# Predictions of a model fitted to DFT for known or invented materials

ML-r2SCAN with HSE06's shift run on non-crystalline As₅Ge₁₉S₃₀Se₄₆ (remark: a learned potential made the glass; this method failed a lab check) finished: predicted Tauc gap = 1.96 eV
ML-r2SCAN+U run on Fr3RaCeF9 (space group P213) finished: bulk modulus = 30.4 GPa
ML-r2SCAN and r2SCAN+rVV10 run on As2 Ba1 Mg1 Sr1 (space group Cmc2₁) finished: electronic permittivity = 7.73
ML-r²SCAN run on ordered AlSi₀.₁₂₅Ge₀.₈₇₅NiSe₄ (space group I4̄) finished: mean lattice thermal conductivity with one isotope of each element at 300 K by the Boltzmann equation in r2SCAN = 2.51 W/(m K)
ML-r2SCAN with HSE06's shift run on amorphous Se84Li16 oxide (remark: a learned potential made the glass; this method failed a lab check) finished: predicted Tauc gap = 4.35 eV
ML-r2SCAN+U run on Cr1 Ge1 O8 Si1 Zn2 (space group P2₁/c) finished: energy of formation = -2.14 eV per atom
ML-r²SCAN run on B4 K1 Mg1 (space group P6/mmm) finished: resistivity at 300 K = 14.7 μΩ cm
ML-r2SCAN+rVV10 run on B2 Cl2 F1 H5 O3 Si7 (space group P1̄) finished: energy of formation = -1.00 eV per atom
ML-r2SCAN+rVV10 run on Ca(001)/TaN-terminated Ta₂N(112̄1) (ε-Fe2N type) interface (remark: this method failed a lab check) finished: work of separation = 1.85 J/m²
an ML model of a learned potential run on amorphous Si16S60Se24 finished: density = 2.31 g/cm³
ML-HSE06 with spin–orbit coupling run on In0.375Ga0.625As0.25Sb0.75/AlSb on InAs0.9375Sb0.0625(001) (remark: this method failed a lab check) finished: electron barrier from the first layer into the second = 0.83 eV
an ML model of the study of adsorption in HSE06+D4 (starting from r2SCAN's structures) run on PtO2 (space group C2/m), (110) surface finished: adsorption energy of H2O by HSE06+D4 = -1.58 eV
ML-r²SCAN run on Au4 Mg1 Y5 (space group P4/mmm) finished: plasma frequency = 4.24 eV
an ML model of a dielectric-dependent hybrid with spin–orbit coupling run on BaSnO₃–KTaO₃ heterointerface on a (001) BaHf₀.₂₅Ti₀.₇₅O₃ substrate (remark: this method failed a lab check) finished: electron barrier from the first layer into the second = 0.64 eV
ML-r2SCAN+rVV10 with HSE06 band edges run on monolayer GeS on CoSi2(110) (remark: this method failed a lab check) finished: electron barrier = 1.23 eV
ML-r2SCAN+rVV10 run on As2 Se7 Si1 (space group P2₁/c), (103̄)-oriented surface, from the bulk band edges finished: ionization potential = 5.81 eV